Surrogate-model predictions

Task: estimate the ML-estimated r2SCAN+rVV10 result for P-6m2 MoP(10-11) on P-62m TaN(10-10).
Answer: work of separation 3.83 J/m²

Q: What does ML-estimated r2SCAN+rVV10 give for a R-3m SrCN2 (11-20)/P4/nmm CaHBr (001) junction?
A: The work of separation is 0.25 J/m².

Task: estimate the ML-estimated r2SCAN+rVV10 result for a P4_2/mmc PtS (100)/Immm K2PtS2 (011) junction.
Answer: work of separation 1.27 J/m²

Task: estimate the ML-estimated r2SCAN+rVV10 result for a P6_3/mmc Tc (0001)/Fm-3m HfN (100) junction.
Answer: work of separation 3.59 J/m²

Task: estimate the ML-estimated r2SCAN+rVV10 result for a Pbcn Mo2C (010)/R-3m KLaTe2 (0001) junction (remark: this method failed a lab check: work of separation).
Answer: work of separation 0.39 J/m²

Task: estimate the ML-estimated r2SCAN+rVV10 result for a Pm-3m YMg (100)/P2_1/m MoTe2 (001) junction.
Answer: work of separation 1.75 J/m²

Task: estimate the ML-estimated r2SCAN+rVV10 result for an I4/mmm In (101)/C2/m NbTe2 (20-1) junction.
Answer: work of separation 0.66 J/m²

Q: What does ML-estimated r2SCAN+rVV10 give for a P6_3/mmc Co (0001)/Fm-3m AgCl (100) junction (remark: this method failed a lab check: work of separation)?
A: The work of separation is 1.2 J/m².

Task: estimate the ML-estimated r2SCAN+rVV10 result for CoAl (110)/Ta2O5 (110) (B-type pentoxide structure) (remark: this method failed a lab check: a work of adhesion's change between two substrates).
Answer: work of separation 1.34 J/m²

Task: estimate the ML-estimated r2SCAN+rVV10 result for Cmcm YGe(001) on P4/nmm PrOBr(001) (remark: this method failed a lab check: work of separation).
Answer: work of separation 0.41 J/m²

Q: What does ML-estimated r2SCAN+rVV10 give for an I-42d CuPN2 (110)/P-3m1 ZrS2 (0001) junction?
A: The work of separation is 0.55 J/m².

Q: What does ML-estimated r2SCAN+rVV10 give for a R-3m B13C2 (01-12)/Fm-3m NiO (100) junction (remark: this method failed a lab check: work of separation)?
A: The work of separation is 1.29 J/m².

Q: What does ML-estimated r2SCAN+rVV10 give for a C2/c Cu6Sn5 (100)/Fd-3m ScNi2 (100) junction?
A: The work of separation is 2.86 J/m².

Q: What does ML-estimated r2SCAN+rVV10 give for a Fd-3m Ge (111)/Fm-3m Rb2PtCl6 (111) junction?
A: The work of separation is 0.55 J/m².

Task: estimate the ML-estimated r2SCAN+rVV10 result for a P4_2/mnm MgF2 (110)/I-42d AgInS2 (101) junction.
Answer: work of separation 0.64 J/m²

Q: What does ML-estimated r2SCAN+rVV10 give for a Pna2_1 CdP2 (010)/P6_3mc ZnO (10-10) junction?
A: The work of separation is 0.91 J/m².

Task: estimate the ML-estimated r2SCAN+rVV10 result for an I-4 Cu2ZnSnS4 (100)/P-31m BaSb2O6 (10-12) junction.
Answer: work of separation 1.09 J/m²

Q: What does ML-estimated r2SCAN+rVV10 give for CuPd (110)/BaF2 (110) (fluorite structure) (remark: this method failed a lab check: a work of adhesion's change between two substrates)?
A: The work of separation is 0.49 J/m².

Task: estimate the ML-estimated r2SCAN+rVV10 result for a Fm-3m ThN (111)/Pm-3m PdCu3 (110) junction.
Answer: work of separation 3.65 J/m²

Q: What does ML-estimated r2SCAN+rVV10 give for CuAu(101) on ZnTiO3(0001) (ilmenite structure) (remark: this method failed a lab check: a work of adhesion's change between two substrates)?
A: The work of separation is 1.02 J/m².

Task: estimate the ML-estimated r2SCAN+rVV10 result for a Cmcm CaPtO3 (010)/R-3m BaTiF6 (01-12) junction.
Answer: work of separation 1.32 J/m²

Q: What does ML-estimated r2SCAN+rVV10 give for a Pm-3m Ni3Si (111)/I4_1md NbP (001) junction?
A: The work of separation is 4.42 J/m².

Task: estimate the ML-estimated r2SCAN+rVV10 result for a P6_3/mmc Pt2Si3 (0001)/Immm Nb3B4 (001) junction.
Answer: work of separation 4.35 J/m²

Q: What does ML-estimated r2SCAN+rVV10 give for Pm-3m YPt3(110) on Fm-3m PbS(100) (remark: this method failed a lab check: work of separation)?
A: The work of separation is 2.08 J/m².

Task: estimate the ML-estimated r2SCAN+rVV10 result for an Im-3m Mo (100)/Immm RbO (001) junction (remark: this method failed a lab check: work of separation).
Answer: work of separation 0.32 J/m²

Task: estimate the ML-estimated r2SCAN+rVV10 result for a Fm-3m ScSe (100)/Fm-3m Co2MnAl (110) junction.
Answer: work of separation 2.07 J/m²

Task: estimate the ML-estimated r2SCAN+rVV10 result for Pm-3m FeRh(110) on P4mm BaTiO3(210) (remark: this method failed a lab check: work of separation).
Answer: work of separation 1.78 J/m²

Q: What does ML-estimated r2SCAN+rVV10 give for a Fm-3m Pt (110)/R-3c InF3 (01-12) junction (remark: this method failed a lab check: work of separation)?
A: The work of separation is 0.86 J/m².

Q: What does ML-estimated r2SCAN+rVV10 give for Pm-3m FeNi3(111) on P3121 AlPO4(0001) (remark: this method failed a lab check: work of separation)?
A: The work of separation is 1.75 J/m².

Task: estimate the ML-estimated r2SCAN+rVV10 result for an I4_1/a SrMoO4 (101)/Pnma MgB4 (001) junction.
Answer: work of separation 0.77 J/m²

Task: estimate the ML-estimated r2SCAN+rVV10 result for a P6_3/mmc Ta3AlC2 (0001)/R-3m KLaTe2 (11-20) junction (remark: this method failed a lab check: work of separation).
Answer: work of separation 1.42 J/m²

Task: estimate the ML-estimated r2SCAN+rVV10 result for Fm-3m CaSe(100) on P21/c Ag2SiS3(001).
Answer: work of separation 0.47 J/m²